# ML estimates for possibly hypothetical materials

ML-r2SCAN meta-GGA run on Ni2RhPt (space group Fm-3m), Pt and Rh on each other's sites, charge: 0 finished: swap energy ΔE_swap for two nearby atoms = -0.02 eV
ML-r2SCAN meta-GGA run on tetragonal Mn4LaSi2 (space group P42/mnm), one silicon and one manganese atom with their lattice sites swapped, charge: 0 finished: swap energy ΔE_swap for two nearby atoms = 1.52 eV
ML-r2SCAN meta-GGA run on orthorhombic MoUO6 (space group Amm2), one molybdenum and one uranium atom with their lattice sites swapped, charge: 0 finished: swap energy ΔE_swap for two nearby atoms = 1.08 eV
ML-r2SCAN meta-GGA run on triclinic Pb2MnO10P2 (space group P-1), one lead and one manganese atom with their lattice sites swapped, charge: 0 finished: swap energy ΔE_swap for two nearby atoms = 2.50 eV
ML-r2SCAN meta-GGA run on tetragonal Pd4Mn (space group I4/m), one palladium and one manganese atom with their lattice sites swapped, charge: 0 finished: swap energy ΔE_swap for two nearby atoms = 0.23 eV
ML-r2SCAN meta-GGA run on tetragonal WP (space group P42mc), one tungsten and one phosphorus atom with their lattice sites swapped, charge: 0 finished: swap energy ΔE_swap for two nearby atoms = 4.88 eV
ML-r2SCAN meta-GGA run on tetragonal MnCuSr2O3S (space group P4/nmm), one copper and one manganese atom with their lattice sites swapped, charge: 0 finished: swap energy ΔE_swap for two nearby atoms = 1.54 eV
ML-r2SCAN meta-GGA run on tetragonal WSrO4 (space group I41/a), one strontium and one tungsten atom with their lattice sites swapped, charge: 0 finished: swap energy ΔE_swap for two nearby atoms = 6.55 eV
ML-r2SCAN meta-GGA run on orthorhombic Y2Ca3O7 (space group Cmc21), one calcium and one yttrium atom with their lattice sites swapped, charge: 0 finished: swap energy ΔE_swap for two nearby atoms = 0.33 eV
ML-r2SCAN meta-GGA run on O2Cr4Si5 (space group Ibam), Cr and O on each other's sites, charge: 0 finished: swap energy ΔE_swap for two nearby atoms = 3.65 eV
ML-r2SCAN meta-GGA run on LaCu4Ga8 (space group I4/mmm), Ga and Cu on each other's sites, charge: 0 finished: swap energy ΔE_swap for two nearby atoms = 0.29 eV
ML-r2SCAN meta-GGA run on tetragonal Al5ZnRh4 (space group P4/mmm), one rhodium and one zinc atom with their lattice sites swapped, charge: 0 finished: swap energy ΔE_swap for two nearby atoms = 0.69 eV